| compound | space group | case | theory | remark | result |
|---|---|---|---|---|---|
| Hf2Zr2CuPd | P4/mmm | (103) surface | ML-r²SCAN | - | work function Φ 4.0 eV |
| stack of two Hf5As2Bi4 monolayers | - | - | ML-r²SCAN+rVV10 | this method failed a lab check | ideal work of separation 0.39 J/m^2 |
| Ca3CdSb2O9 | P-3m1 | - | ML-r²SCAN | - | estimated energy band gap 1.6 eV |
| Ni(SO3)3 | Ima2 | - | ML-r²SCAN+U | - | shear modulus G 17 GPa |
| ZrGe on InGaAs2(110) | - | - | ML-r²SCAN with HSE06 band edges | this method failed a lab check | n-type barrier height -0.1 eV |
| MoBe2C2 | P-62m | - | ML-r²SCAN | - | K_0 271 GPa |
| Zn2Ge2SbP3 | P42/m | - | ML-r²SCAN | - | static relative permittivity 14 |
| ThGe (100) deposited on ScSb (100) | - | - | ML-r²SCAN+rVV10 | this method failed a lab check | work of separation W_sep 1.4 J/m^2 |
| TmAuAl3 | I4mm | - | ML-r²SCAN | - | electron-phonon resistivity at 300 K 14 μΩ cm |
| LiMgAlWN4 | Pc | - | ML-r²SCAN | - | K_0 126 GPa |
| LaRuZn4 | Cmmm | (100) surface | ML-r²SCAN | - | work function Φ 3.8 eV |
| orthorhombic barium indate | - | P_O, in the growth regime where the defect forms most readily | ML-r²SCAN with HSE06 band edges | further charges may be stable | energy of defect formation with the Fermi level at the gap centre 3.7 eV |
| La4Bi2AsTe | P2/m | - | ML-r²SCAN+rVV10 | - | K_0 59 GPa |
| Zn(0001) on YPO4(100) (zircon structure) | - | - | ML-r²SCAN+rVV10 | this method failed a lab check | work of separation W_sep 0.5 J/m^2 |
| amorphous Fe55Y24B13Si8 | - | - | ML-r²SCAN | a learned potential made the glass; the modulus is about 15% above a fully relaxed glass's | Young's modulus 91 GPa |
| a-HfO2/crystalline Pd3Ir interface | - | - | ML-r²SCAN | a learned potential made the glass; this method failed a lab check | effective work function of the metal on the dielectric 5.1 eV |